# Learned estimates of DFT results for known or invented materials

At the ML-DFT-r2SCAN level, the Pd5In3/AlAs (001) interface shows a specific interfacial energy of 0.8 J/m².

According to ML-r2SCAN+rVV10, amorphous Bi59Si28Al13 oxide (remark: a learned potential made the glass) has an E-modulus of 57 GPa.

At the ML-DFT-HSE06 level, a S-on-In antisite defect in SrMg2In4Ga2S12 (Pnma, No. 62) (remark: further charges may be stable) shows a (0/−) acceptor level above the valence band of 1.4 eV.

According to ML-r2SCAN+rVV10, amorphous Si68Ta24Nb8 oxide (remark: a learned potential made the glass) has a gravimetric density of 3.7 g cm⁻³.